Properties predicted by machine learning for materials that may not exist (not first-principles results)

LaNiOsS6 in P312 by ML-hybrid DFT (HSE06) => predicted band gap 0.40 eV
Mg6Cd2SnS9 in P-42m by ML-evGW0 => predicted band gap 2.22 eV
Cu2TeWS2 in Pmmm by ML-hybrid DFT (HSE06) => predicted band gap 0.16 eV
MgLuSi2S6 in C2 by ML-DD-r²SCANH with spin-orbit coupling => predicted band gap 2.96 eV
Sm2Te3 in Immm by ML-hybrid DFT (HSE06) (remark: 4f levels left out) => predicted band gap 1.06 eV
BrO2 in Pbca by ML-hybrid DFT (HSE06) => predicted band gap 1.84 eV
Cs2MgTiS4 in Fddd by ML-hybrid DFT (HSE06) => predicted band gap 3.43 eV
La8O9Se3 in P21/m by ML-hybrid DFT (HSE06) => predicted band gap 3.47 eV
Sn8Bi7IO32 in P1 by ML-hybrid DFT (HSE06) => predicted band gap 1.33 eV
BPO3 in R3 by ML-G0W0 with spin-orbit coupling => predicted band gap 7.34 eV
MgHfCl6 in Cm by ML-hybrid DFT (HSE06) => predicted band gap 5.23 eV
C14H10CoN8O2 in Immm by ML-hybrid DFT (HSE06) => predicted band gap 3.38 eV
BSF7 in R32 by ML-hybrid DFT (HSE06) => predicted band gap 7.14 eV
KTbSe2 in R-3m by ML-GW (G₀W₀@r²SCAN) (remark: 4f levels left out) => predicted band gap 3.52 eV
NaZnAlTe3 in Cm by ML-HSE06 with spin-orbit coupling => predicted band gap 1.98 eV
FeSbSiO5 in Pnna by ML-hybrid DFT (HSE06) => predicted band gap 3.25 eV
Cs3NaPu3UTe8 in P21 by ML-hybrid DFT (HSE06) => predicted band gap 1.08 eV
Bi3AlS6 in R3m by ML-HSE06+D3 => predicted band gap 1.34 eV
Mg4Cd12Sb4Br5Cl15 in Ima2 by ML-hybrid DFT (HSE06) => predicted band gap 1.92 eV
LaY2Rb3Br12 in P-6 by ML-hybrid DFT (HSE06) => predicted band gap 4.79 eV
Zr2N2Te in C2/c by ML-hybrid DFT (HSE06) => predicted band gap 1.30 eV
BaTiV2O8 in P31 by ML-hybrid DFT (HSE06) => predicted band gap 4.23 eV
Cs4Rb2BiAs in C2/m by ML-hybrid DFT (HSE06) => predicted band gap 0.38 eV
Y12Bi3PaO28 in C2/m by ML-hybrid DFT (HSE06) => predicted band gap 3.20 eV
Mg5Te4Se in I-4m2 by ML-hybrid DFT (HSE06) => predicted band gap 3.06 eV
KBiMgBr6 in P312 by ML-hybrid DFT (HSE06) => predicted band gap 4.30 eV
AlB3O4Te2 in P4mm by ML-hybrid DFT (HSE06) => predicted band gap 1.75 eV
MgFe9BiRh3O21 in P1 by an ML model of an optimally tuned hybrid with spin-orbit coupling => predicted band gap 1.40 eV
LiTl2ReCl9 in P21 by ML-HSE06+D3 => predicted band gap 2.28 eV
K4SrCl6 in R-3c by ML-hybrid DFT (HSE06) => predicted band gap 6.56 eV
Ag8PdSe3S3 in P-3m1 by ML-hybrid DFT (HSE06) => predicted band gap 0.00 eV
BaLaNbO5 in Pbam by ML-hybrid DFT (HSE06) => predicted band gap 4.58 eV